Estimated by a model fitted to DFT

Within ML-HSE06, diffusing I interstitials in charge state +1 in orthorhombic YF3 is found to have an activation energy for migration of 1.01 eV.
Within surrogate HSE06, I on the Te site paired with a Te vacancy with charge +3 in CdTe (zinc-blende) is found to have an energy barrier for diffusion (excluding formation) of 1.42 eV.
The +4 state of Ge_int in rock-salt MgO was studied in surrogate r2SCAN, where its long-range migration barrier equals 2.39 eV.
Within ML-predicted r2SCAN, diffusing Fe interstitials with charge +1 in Ga2O3 (β-phase) is found to have a migration barrier of 0.17 eV.
Within ML-r2SCAN, Sr_C–V_C pair [-2] in SiC (4H) is found to have a kinetic barrier to long-range diffusion of 4.13 eV.
Within ML-r2SCAN, the +3 state of mobile interstitial Fe in rhombohedral LaAlO3 is found to have an energy barrier for diffusion (excluding formation) of 2.06 eV.
Within estimated r2SCAN, S hopping via vacancies in Y2O3 (Ia-3) (bixbyite, on O's site, paired with a vacancy of O, charge 0) is found to have a hopping barrier for long-range diffusion of 2.95 eV.
Within ML-predicted r2SCAN, vacancy-mediated Ag_Zr (V_Zr partner) in the -6 charge state in tetragonal ZrO2 is found to have a migration energy of 2.73 eV.